Estimates for ideal, clean interfaces

estimated r2SCAN+rVV10 predicts that a film of Cs(100) on CuAu(101) has a work of separation of 0.87 J/m^2.
estimated r2SCAN+rVV10 gives a film of Co₂FeAl(100) on LaOCl(001) (remark: this method failed a lab check: work of separation) a work of separation of 0.92 J/m^2.
estimated r2SCAN+rVV10 predicts that a film of Pt(100) on VRh₃(100) has a work of separation of 5.75 J/m^2.
estimated r2SCAN+rVV10 gives a film of PdCoO₂(011̄2) on AgCu₂PS₄(010) (remark: this method failed a lab check: work of separation) a work of separation of 0.91 J/m^2.
estimated r2SCAN+rVV10 gives a film of TiRe(110) on Na₃As(0001) (remark: this method failed a lab check: work of separation) a work of separation of 1.3 J/m^2.
estimated r2SCAN+rVV10 gives a film of Nb₃Si(100) on Nb₅Se₄(100) a work of separation of 2.06 J/m^2.
estimated r2SCAN+rVV10 predicts that a film of TmAu(110) on Ni₂B(110) has a work of separation of 3.6 J/m^2.
estimated r2SCAN+rVV10 gives a film of FeCo(110) on rhombohedral CuAlO₂(011̄2) (remark: this method failed a lab check: work of separation) a work of separation of 1.52 J/m^2.
estimated r2SCAN+rVV10 gives a film of β-W(111) on Nb₃Ge(111) a work of separation of 6.06 J/m^2.
estimated r2SCAN+rVV10 predicts that a film of tetragonal YSi₂(001) on Nb(100) has a work of separation of 4.19 J/m^2.
estimated r2SCAN+rVV10 gives a film of Li₂O(111) on MgB₉N(0001) a work of separation of 0.85 J/m^2.
estimated r2SCAN+rVV10 predicts that R-3m PdCoO2(0001) on I4/mmm Pa(101) has a work of separation of 6.14 J/m^2.
estimated r2SCAN+rVV10 predicts that a film of SnO₂(101) on Si₂N₂O(100) has a work of separation of 3.36 J/m^2.
estimated r2SCAN+rVV10 predicts that a film of RuAs₂(101) on CdZnTe₂(001) [zincblende (100)] has a work of separation of 1.15 J/m^2.
estimated r2SCAN+rVV10 gives a film of Dy(101̄1) on PdGe(111) a work of separation of 3.37 J/m^2.
estimated r2SCAN+rVV10 predicts that Pnma ScAlO3(110) on R-3c TeO3(0001) has a work of separation of 2.31 J/m^2.